ML-r²SCAN+rVV10 gives the (01-15) surface of Hf4AuTe3 (R-3m) a surface energy σ of 0.86 J/m².
ML-r²SCAN+U+rVV10 gives the (10-10) facet of trigonal TlMnScF6 (P312, trigonal) a surface energy σ of 0.43 J/m².
ML-r²SCAN predicts that the (100) facet of cubic CaZn4Sn12 (Im-3, cubic) has a surface energy σ of 0.52 J/m².
ML-r²SCAN predicts that the (-121) facet of triclinic K6NaAgPt2O8 (P-1, triclinic) has a surface energy σ of 0.44 J/m².